# Estimates from a network trained on simulations for known or invented materials (not calculations)

With ML-r²SCAN+rVV10, we obtain for MoSb2O6(SO4)2 in R-3 (at 300 K) an isotopically pure lattice thermal conductivity of 3.0 W/(m K).
Calculations on Sr4PtSb2 in I-42d (temperature: 300) with ML-r²SCAN+rVV10 yield a mean lattice thermal conductivity with one isotope of each element at 300 K by the Boltzmann equation in r2SCAN of 1.0 W/(m K).
With ML-DFT (r2SCAN), we obtain for orthorhombic YInO3 (at 300 K) an isotopically pure lattice thermal conductivity of 2.3 W/(m K).
Calculations on LuAgTe2 in P3m1 (at 300 K) with ML-DFT (r2SCAN) yield an isotopically pure lattice thermal conductivity of 0.8 W/(m K).
With ML-r²SCAN+U, we obtain for Mg5V8P12O47 in P4/n (at 300 K) an isotopically pure lattice thermal conductivity of 3 W/(m K).
With ML-DFT (r2SCAN), we obtain for NbAl2AuS9 in P213 (at 300 K) an isotopically pure lattice thermal conductivity of 1.1 W/(m K).
Calculations on CuLi2PSe4 in C2/m (at 300 K) with ML-DFT (r2SCAN) yield an isotopically pure lattice thermal conductivity of 1.2 W/(m K).
Calculations on K3Na(SeO3)2 in P-3m1 (temperature: 300) with ML-DFT (r2SCAN) yield a mean lattice thermal conductivity with one isotope of each element at 300 K by the Boltzmann equation in r2SCAN of 1.2 W/(m K).
Calculations on MoSn2S4 in C2/m (at 300 K) with ML-DFT (r2SCAN) yield an isotopically pure lattice thermal conductivity of 2.2 W/(m K).
With ML-DFT (r2SCAN), we obtain for ScMnNbO6 in P42nm (at 300 K) an isotopically pure lattice thermal conductivity of 10 W/(m K).
Calculations on Ga2Te5 in Cc (at 300 K) with ML-r²SCAN+rVV10 yield an isotopically pure lattice thermal conductivity of 2.1 W/(m K).
Calculations on CsBe2(BO3)F2 in R32 (at 300 K) with ML-DFT (r2SCAN) yield an isotopically pure lattice thermal conductivity of 3 W/(m K).
With ML-r²SCAN+U, we obtain for GdMnSbO6 in P312 (at 300 K) an isotopically pure lattice thermal conductivity of 11 W/(m K).
With ML-DFT (r2SCAN), we obtain for Tm3YO6 in R-3 a mean lattice thermal conductivity with one isotope of each element at 300 K by the Boltzmann equation in r2SCAN of 12 W/(m K).
Calculations on K3MnSi4 in Pnma (at 300 K) with ML-DFT (r2SCAN) yield an isotopically pure lattice thermal conductivity of 0.8 W/(m K).
With ML-DFT (r2SCAN), we obtain for Mn2SnPbSe2O4 in Cmcm (at 300 K) an isotopically pure lattice thermal conductivity of 1.3 W/(m K).
Calculations on Mg6Al3Fe6BO20 in C2 (at 300 K) with ML-r²SCAN+U yield an isotopically pure lattice thermal conductivity of 11 W/(m K).
With ML-DFT (r2SCAN), we obtain for CrSi2N4 in Fd-3m a mean lattice thermal conductivity with one isotope of each element at 300 K by the Boltzmann equation in r2SCAN of 56 W/(m K).
Calculations on Ca3Ga3N5 in C2/c with ML-DFT (r2SCAN) yield a mean lattice thermal conductivity with one isotope of each element at 300 K by the Boltzmann equation in r2SCAN of 3.0 W/(m K).
Calculations on Zn2SiSe3 in Cmc21 (at 300 K) with ML-DFT (r2SCAN) yield an isotopically pure lattice thermal conductivity of 8 W/(m K).
With ML-DFT (r2SCAN), we obtain for PrAgGe in F-43m (at 300 K) an isotopically pure lattice thermal conductivity of 2.9 W/(m K).
With ML-DFT (r2SCAN), we obtain for Y2GeWO8 in C2/c a mean lattice thermal conductivity with one isotope of each element at 300 K by the Boltzmann equation in r2SCAN of 3 W/(m K).
With ML-r²SCAN+rVV10, we obtain for Cd5OTe4 in I-4 (temperature: 300) a mean lattice thermal conductivity with one isotope of each element at 300 K by the Boltzmann equation in r2SCAN of 1.7 W/(m K).
Calculations on AgCd2AlS4 in I-4 with ML-DFT (r2SCAN) yield a mean lattice thermal conductivity with one isotope of each element at 300 K by the Boltzmann equation in r2SCAN of 1.9 W/(m K).
With ML-DFT (r2SCAN), we obtain for Cu2Mg10Zn13Te24 in Pm (at 300 K) an isotopically pure lattice thermal conductivity of 5 W/(m K).
Calculations on Tl9Hg2F19 in R-3 (at 300 K) with ML-DFT (r2SCAN) yield an isotopically pure lattice thermal conductivity of 0.5 W/(m K).
Calculations on NbOI2 in C2 (at 300 K) with ML-DFT (r2SCAN) yield an isotopically pure lattice thermal conductivity of 8 W/(m K).
With ML-r²SCAN+rVV10, we obtain for Ca40As16Se7SO8 in Pm (at 300 K) an isotopically pure lattice thermal conductivity of 1.6 W/(m K).
With ML-r²SCAN+rVV10, we obtain for RbSb3Se5 in R-3 a mean lattice thermal conductivity with one isotope of each element at 300 K by the Boltzmann equation in r2SCAN of 0.5 W/(m K).
With ML-DFT (r2SCAN), we obtain for Sr7Sn(BO3)6 in R-3 (at 300 K) an isotopically pure lattice thermal conductivity of 1.2 W/(m K).
With ML-r²SCAN+rVV10, we obtain for Ba2SbCl in Fd-3m (temperature: 300) a mean lattice thermal conductivity with one isotope of each element at 300 K by the Boltzmann equation in r2SCAN of 1.2 W/(m K).
With ML-r²SCAN+U, we obtain for Sr3V2O6 in P-1 (at 300 K) an isotopically pure lattice thermal conductivity of 4 W/(m K).